Estimates, from a fitted model

For each compound: ML-estimated band gap energy [electronvolts]; ML-estimated bulk modulus K [gigapascals]; ML-estimated formation enthalpy [eV atom⁻¹]
ZrZnO$_3$: 5.07, 180, -2.97
Ag$_2$O$_{0.9}$Te$_{0.1}$: 1.34, 75, -0.21
Rb$_2$Sn$_{1.92}$Ge$_{0.08}$Zn$_3$S$_8$: 2.79, 25, -0.96
MnTe$_{0.4}$Se$_{0.6}$: 2.19, 42, -0.69
Rb$_{1.8}$K$_{0.2}$TiCu$_2$O$_4$: 2.59, 45, -1.92
Cd$_2$As$_2$Se$_5$ (P2$_1$, #4): 1.69, 31, -0.34
NiO$_{0.98}$F$_{0.02}$: 3.86, 190, -1.27
PbCoO(PO4): 3.15, 70, -1.92
Cs3Ga3Si7Se20: 2.72, 22, -0.85
Cs$_5$Eu$_3$SeBr$_{15}$: 1.88, 14, -1.92
ZrClO: 1.41, 41, -2.83
KYGeTe$_4$: 1.07, 19, -0.92
AlCoPO$_4$: 3.89, 90, -2.49
SrLi$_2$GeSe$_4$: 2.54, 36, -1.28
In$_{1.78}$Sc$_{0.22}$O$_3$: 3.70, 180, -2.12
In$_8$MoAuBr$_9$: 1.31, 21, -0.67